Machine-learning estimates, not calculations

baddeleyite (ZrO2), Ni interstitial complexed with a substitutional Ge impurity at the Zr site by ML-estimated HSE06 hybrid DFT → binding energy E_b (Ge_{Zr}^-2 + Ni_{i}^0 -> (Ge_{Zr}-Ni_{i})^-2, positive = bound) 0.76 eV
GaAs, substitutional Zr impurity at the Ga site complexed with a substitutional Ca impurity at the Ga site by estimated HSE06 hybrid DFT → binding energy E_b (Ca_{Ga}^-1 + Zr_{Ga}^+1 -> (Ca_{Ga}-Zr_{Ga})^0, positive = bound) 0.3 eV
ZnGaInO4 (#10), vanadium interstitial complexed with antisite Zn on the Ga sublattice, an ordered alloy by ML-predicted HSE06 hybrid DFT → binding energy E_b (neutral pair from neutral constituents, positive = bound) 3.07 eV
β-Ga2O3 (C2/m), interstitial Ga next to interstitial O by ML-estimated HSE06 hybrid DFT → binding energy E_b (Ga_{i}^+3 + O_{i}^0 -> (Ga_{i}-O_{i})^+3, positive = bound) 0.46 eV
bixbyite In2O3, substitutional Cl impurity at the O site complexed with a substitutional Cd impurity at the In site by ML-predicted HSE06 hybrid DFT → binding energy E_b (Cd_{In}^-1 + Cl_{O}^+1 -> (Cd_{In}-Cl_{O})^0, positive = bound) 0.83 eV
zinc-blende SiGe (#216), substitutional Ta impurity at the Si site complexed with a substitutional S impurity at the Si site, an ordered alloy by surrogate HSE06 hybrid DFT → binding energy E_b (neutral pair from neutral constituents, positive = bound) 0.51 eV
tetragonal SrTiO3 (I4/mcm), Ga on Ti's site next to Y on Sr's site by surrogate HSE06 hybrid DFT → binding energy E_b (Ga_{Ti}^+1 + Y_{Sr}^+1 -> (Ga_{Ti}-Y_{Sr})^+2, positive = bound) -0.03 eV
alpha-quartz SiO2, K interstitial complexed with a substitutional F impurity at the O site by surrogate HSE06 hybrid DFT → binding energy E_b (F_{O}^-1 + K_{i}^+1 -> (F_{O}-K_{i})^0, positive = bound) 1.78 eV
InP, substitutional W impurity at the In site complexed with a substitutional Si impurity at the P site by estimated HSE06 hybrid DFT → binding energy E_b (Si_{P}^-1 + W_{In}^+3 -> (Si_{P}-W_{In})^+2, positive = bound) 1.28 eV
zircon-type HfSiO4, antisite Si on the Hf sublattice complexed with a substitutional Ge impurity at the Hf site by ML-estimated HSE06 hybrid DFT → binding energy E_b (Ge_{Hf}^-2 + Si_{Hf}^-1 -> (Ge_{Hf}-Si_{Hf})^-3, positive = bound) 0.02 eV
ZnO, vanadium interstitial complexed with a substitutional Ta impurity at the Zn site by surrogate HSE06 hybrid DFT → binding energy E_b (Ta_{Zn}^+3 + vanadium_{i}^+2 -> (Ta_{Zn}-vanadium_{i})^+5, positive = bound) -2.1 eV
wurtzite BeO (P63mc), vacancy of Be next to interstitial Li by ML-predicted HSE06 hybrid DFT → binding energy E_b (V_{Be}^0 + Li_{i}^+1 -> (V_{Be}-Li_{i})^+1, positive = bound) 1.59 eV